a RbF(100) (Fm-3m)/MgB9N(0001) (R-3m) heterostructure was studied in ML-r²SCAN+rVV10 with HSE06 band edges, where its valence band offset (RbF relative to MgB9N) equals -4.8 eV.
BF3 (Im-3) was studied in ML-r²SCAN (remark: without LO-TO splitting), where its maximum zone-center phonon frequency (no LO-TO splitting) equals 1235 cm-1.
glassy (BaO)0.52(GeO2)0.34(SiO2)0.14 was studied in ML-r²SCAN+rVV10 (remark: a learned potential made the glass), where its formation energy relative to the pure elements equals -2.7 eV atom⁻¹.
a PtSi(011) (Pnma)/Nb2O5(100) (C2/c) junction was studied in ML-r²SCAN+rVV10 (remark: this method failed a lab check), where its interface separation energy equals 1.2 J/m².
In0.8125Al0.1875As/In0.1875Al0.0625Ga0.75As0.5Sb0.5 on InP(001) was studied in ML-HSE06 + SOC (remark: this method failed a lab check), where its conduction band offset (In0.1875Al0.0625Ga0.75As0.5Sb0.5 relative to In0.8125Al0.1875As) equals 0.4 eV.
Within ML-r²SCANh, monoclinic Li2BiTaO6 (Pc, #7) is found to have an electronic dielectric constant of 4.7.
Pnma NaMgF3(001) on P63/mmc SrAgP(0001) was studied in ML-r²SCAN+rVV10 with HSE06 band edges, where its valence band offset (NaMgF3 relative to SrAgP) equals -7.2 eV.
Within ML-r²SCAN+rVV10, a TaS2(0001) (P63/mmc)/Ca3Ti2O7(100) (Cmc21) junction (remark: this method failed a lab check) is found to have an interface separation energy of 0.5 J/m².